To the reader: each result here is what a machine-learned model estimates the named functional would give, not a calculation or measurement. Some random noise has been added.

Evaluating the complex binding energy (> 0 is attractive) for neutral defects for a La substitutional on Si neighboring an Ag substitutional on Si (La(Si)–Ag(Si)) in zinc-blende SiGe (ordered alloy) with ML-HSE06 gives 1.0 eV.
Checked the ML-HSE06 E_bind (neutral pair from neutral constituents, positive = bound) for a W substitutional on Ge adjacent to an In substitutional on Ge (W_Ge–In_Ge) in zinc blende SiGe (an ordered alloy) and got 0.5 eV.
With ML-HSE06, the neutral-interstitial binding energy for a single C interstitial bound to a vacant site bordered by four Be in substitutional positions in diamond-cubic Ge (Fd-3m) is 3.7 eV.
This section concerns a complex of an interstitial F atom and an interstitial vanadium atom in zinc-blende GeSi (F-43m, an ordered alloy), whose binding energy (positive if they attract) (between neutral defects) in ML-HSE06 is 1.1 eV.
ML-HSE06 complex binding energy for neutral defects (energy released on pairing) for interstitial Nb next to interstitial Zr in diamond-cubic Ge (Fd-3m): about 1.9 eV.
The ML-HSE06 prediction for the pairing energy (neutral defects, positive means attraction) of the complex formed by interstitial Mn and interstitial vanadium in Si-I is 1.3 eV.
Going by ML-HSE06, the binding energy of the complex (neutral defects, energy released on pairing) for a substitutional Cu dopant adjacent to a substitutional Pd dopant in diamond cubic elemental silicon should be 1.1 eV.
If ML-HSE06 is used for the vacancy-centred C3AlV cluster in silicon (Si), the resulting total association energy (energy released when the vacancy and all dopants come together, all species neutral) is 2.28 eV.
The table lists the ML-HSE06 complex binding energy (neutral pair from neutral constituents, energy cost of separating the pair) for a Mo–Re defect pair (Mo_Ge–Re_Ge) in diamond-cubic germanium (Fd-3m) as 1.33 eV.
Applied to the S–C complex (S_i–C_Ge) in diamond-cubic Ge, ML-HSE06 gives the pairing energy for neutral defects (> 0 is attractive) as 1.0 eV.
For the complex formed by Li in an interstitial position and a substitutional Se atom (Li(i)–Se(Ge)) in diamond-cubic germanium (Fd-3m, #227), we find the ML-HSE06 pairing energy for neutral pair from neutral constituents (positive means attraction) to be about 0.28 eV.
Result for the B–Ru complex (B_{Ge}–Ru_{Si}) in zinc-blende SiGe (F-43m, compositionally ordered alloy), ML-HSE06 level, binding energy E_b (isolated defects minus complex) for neutral pair from neutral constituents: about 0.1 eV.
ML-HSE06 predicts the E_bind for neutral pair from neutral constituents (positive = bound) for the lanthanum-zirconium pair (La_Si–Zr_Si) in zinc-blende Si₀.₅Ge₀.₅ (ordered alloy structure) to be about 1.9 eV.
Density functional theory with ML-HSE06 puts the binding energy Eb (neutral pair from neutral constituents, positive means attraction) for a pair made of B at an interstitial site and W at an interstitial site (B_i–W_i) in germanium (Ge) at 1.8 eV.
[ML-HSE06] The interstitial-to-cluster binding energy for the vacancy-centred Al2V cluster in Ge with the Hf interstitial attached (remark: all defects neutral) is about 2.2 eV.
The binding energy of the complex (neutral pair from neutral constituents, positive = bound) that ML-HSE06 assigns to an Ag–Li defect pair (Ag_Si–Li_Si) in zinc blende Si0.5Ge0.5 (F-43m, cubic, alloy in an ordered configuration) is about 0.46 eV.
ML-HSE06 | a pair made of an aluminum interstitial and lanthanum on a lattice site in diamond cubic Si (#227) | binding energy (neutral defects, positive = bound) | 3.0 eV
